Estimates from a network trained on simulations for real and hypothetical materials (not calculations).

We ran ML-r2SCAN on amorphous SiO2/HfO2 with a mixed-oxide dipole layer (75% Ti, 25% Li) (remark: a learned potential made the glass; this method failed a lab check; the HfO2 is largely crystalline) and found that its threshold voltage shift is -0.415 V.